| Compound | Space group | System | Method | Remark | Result |
|---|---|---|---|---|---|
| amorphous Ge23As4Se68Te5 | - | - | ML-r²SCAN with HSE06's shift | a learned potential made the glass; this method failed a lab check | estimated band gap energy by the Tauc method 1.64 eV |
| HfGe on InGaAs2(001) | - | - | ML-r²SCAN with HSE06 band edges | this method failed a lab check | barrier height Φ$_{Bn}$ -0.10 eV |
| Au$_2$InS$_4$Ta | Ama2, #40 | 300 K | ML-r2SCAN | - | k$_L$ (no isotope scattering) 0.49 W/m-K |
| Al$_2$Li$_2$SeTe$_3$ | C2, #5 | - | ML-HSE06 with spin-orbit coupling where it matters, averaged at 300 K, over all directions | - | avg. m$_h$* at the HSE06 level 0.70 m0 |
| NiAl(110)/monolayer SnSe$_2$ contact | - | - | ML-r²SCAN+rVV10 with HSE06 band edges | this method failed a lab check | barrier height Φ$_{Bn}$ 0.36 eV |
| Mg2Be14Cd4Te15Se5 | Cm | temperature: 300 | ML-r²SCAN+rVV10 | - | isotopically pure average lattice thermal conductivity at 300 K (r2SCAN, BTE) 8.0 W/m-K |
| RhSi$_3$Sr$_2$ | P6/mmm, #191 | - | ML-r2SCAN | - | B$_0$ 72 GPa |
| Ca$_3$Pt$_4$Sb$_4$ (101) surface | Immm, #71 | - | ML-r²SCAN+rVV10 | - | work function φ 3.38 eV |
| Cs2LiFeH6 | P-3m1 | (0001) surface, from the bulk band edges | ML-r2SCAN | - | valence band maximum below the vacuum level 2.60 eV |
| amorphous Ge$_8$In$_{14}$Se$_{78}$ | - | - | ML-r2SCAN | a learned potential made the glass | static dielectric constant ε$_0$ 12.5 |
| AlGaS$_3$ | R3m, #160 | - | ML-r²SCAN+rVV10 | - | E$_f$ -1.04 eV per atom |
| Ba$_3$Bi$_2$F$_{14}$Sr | I4/mmm, #139 | - | ML-r2SCAN | - | m$_h$ 4.0 m0 |
| Na(AlF4)2 | C2/m | - | ML-HSE06 | - | clamped-ion dielectric permittivity ε(∞) 2.14 |
| PbHf$_x$Ti$_{1-x}$O$_3$ (x = 0.25)/LaAl$_x$Sc$_{1-x}$O$_3$ (x = 0.25) heterojunction, (001) orientation, at the in-plane lattice constant of SrZr$_{0.5}$Sn$_{0.5}$O$_3$ | - | - | an ML model of a dielectric-dependent hybrid+SOC | this method failed a lab check | conduction band offset (LaAl$_{0.25}$Sc$_{0.75}$O$_3$ relative to PbHf$_{0.25}$Ti$_{0.75}$O$_3$) 2.81 eV |
| Ir$_{15}$Mn$_3$Si$_3$Sm | R3, #146 | - | ML-r2SCAN | 4f levels left out | estimated energy band gap 0.00 eV |
| ErW2Pd | P42/mmc | (100) surface | ML-r2SCAN | - | work function φ 3.82 eV |